Surrogate-model predictions

Y5Ge3(0001)/WS2(0001) was studied in estimated r²SCAN+rVV10 (remark: this method failed a lab check: work of separation), where its work of separation equals 1.3 J/m².
Within estimated r²SCAN+rVV10, Sn(100)/Ag(111) is found to have a work of separation of 1.53 J/m².
Within estimated r²SCAN+rVV10, CsPbCl3(100)/LiF(100) is found to have a work of separation of 0.22 J/m².
Within estimated r²SCAN+rVV10, PtIn2(110)/FePt(101) is found to have a work of separation of 2.69 J/m².
Sr3SnO(100)/bcc W(110) was studied in estimated r²SCAN+rVV10, where its work of separation equals 2.08 J/m².
Within estimated r²SCAN+rVV10, YF3(101)/YOF(0001) is found to have a work of separation of 0.82 J/m².
Within estimated r²SCAN+rVV10, NiB(111)/Mo2N(100) is found to have a work of separation of 3.51 J/m².
PrMg(100)/YPtSb(110) was studied in estimated r²SCAN+rVV10 (remark: this method failed a lab check: work of separation), where its work of separation equals 2.07 J/m².
Within estimated r²SCAN+rVV10, TmMg(100)/PdCu3(100) is found to have a work of separation of 3.63 J/m².
HfC(100)/Pd(100) was studied in estimated r²SCAN+rVV10, where its work of separation equals 3.22 J/m².
Ti3O(0001)/CoPt(100) was studied in estimated r²SCAN+rVV10, where its work of separation equals 5.43 J/m².
Within estimated r²SCAN+rVV10, Ti3SiC2(0001)/Ca2Pt3O8(0001) (remark: this method failed a lab check: work of separation) is found to have a work of separation of 7.75 J/m².
Ga2Te5(121)/PdSe2(001) was studied in estimated r²SCAN+rVV10, where its work of separation equals 0.32 J/m².
Pn-3m SiC2N4(111) on Fm-3m K2Se(111) was studied in estimated r²SCAN+rVV10, where its work of separation equals 0.99 J/m².
SrNbO3(100)/InSb(110) was studied in estimated r²SCAN+rVV10 (remark: this method failed a lab check: work of separation), where its work of separation equals 1.21 J/m².
P-421c Pd4Se(001) on P213 PdGa(100) was studied in estimated r²SCAN+rVV10, where its work of separation equals 3.31 J/m².